Estimates from a network trained on simulations (not simulated directly)

Crystal; Theory; Remark; Work of separation [J/m2]
SrGa4O7 (100)/HfW2 (111); ML-r2SCAN+rVV10; this method failed a lab check; 4.2
C2/m TiO(20-1) on I-43d Bi4Si3O12(100); ML-r2SCAN+rVV10; this method failed a lab check; 2.4
Ti2AlC (0001)/distrontium germanide (100); ML-r2SCAN+rVV10; this method failed a lab check; 1.5
nickel subsulfide (10-11)/hexagonal carbon (0001); ML-r2SCAN+rVV10; this method failed a lab check; 0.4